Surrogate-model predictions

Pm-3m LuMg(111) on P-3m1 CaMg2Sb2(0001) by ML-r2SCAN+rVV10 (remark: this method failed a lab check: work of separation) -> work of separation 1.64 J/m²
Fe$_4$N (110) (Pm$\bar{3}$m) on top of YRh$_2$ (110) (Fd$\bar{3}$m) by ML-r2SCAN+rVV10 -> work of separation 4.23 J/m²
Pm-3m CuAu3(100) on P21212 Pd7Se4(010) by ML-r2SCAN+rVV10 -> work of separation 2.49 J/m²
NiSi$_2$ (110) (Fm$\bar{3}$m) on top of InGaSb$_2$ (100) (P$\bar{4}$m2) [zincblende (110)] by ML-r2SCAN+rVV10 (remark: this method failed a lab check: work of separation) -> work of separation 1.04 J/m²
Li$_2$S (111) (Fm$\bar{3}$m) on top of Li$_2$Te (111) (Fm$\bar{3}$m) by ML-r2SCAN+rVV10 -> work of separation 0.36 J/m²
Ge (110) (Fd$\bar{3}$m) on top of CuGaSe$_2$ (103) (I$\bar{4}$2d) by ML-r2SCAN+rVV10 -> work of separation 1.37 J/m²
Nd$_2$O$_2$Se (0001) (P$\bar{3}$m1) on top of BaS$_3$ (101) (P$\bar{4}$2$_1$m) by ML-r2SCAN+rVV10 -> work of separation 0.73 J/m²
Fm-3m Cu(111) on P2/c GdTaO4(010) by ML-r2SCAN+rVV10 (remark: this method failed a lab check: work of separation) -> work of separation 0.79 J/m²